A fitted model's guesses for real and hypothetical materials:

We ran ML-DFT (r2SCAN) on crystalline TaVN2 on an a-Al2O3 substrate (remark: a learned potential made the glass) and found that its W_sep (unrelaxed) is 1.73 J/m². When a neutral vacant radium site in Ag2Ra4O7 (No. 14) (Ra-rich) is calculated with ML-r2SCAN+U, the ΔE_f is 7.51 eV.